Estimates, from a fitted model

# ML-estimated incompressibility [GPa]; ML-estimated enthalpy of formation [eV per atom]
Sr3(AsO4)2 (R-3m) is 83, -2.62
LiSc0.99In0.01SiO4 is 125, -3.34
Sc3Bi2 is 71, -0.78
Al2GeO5 is 155, -2.93
CrS3 is 48.6, -0.63
BeCdS2 (I-42d) is 82, -0.96
Fe0.9Ni0.1 is 146, -0.01
Ni(GaH4)2 is 15.3, 0.04